Within ML-r²SCAN+U, monoclinic GaNiO5W [C2/c] is found to have a hole effective mass mh* of 5.5 m0.

Within ML-r2SCAN, rhombohedral Mg8O9 [R-3m] is found to have a ΔHf of -2.77 eV atom⁻¹.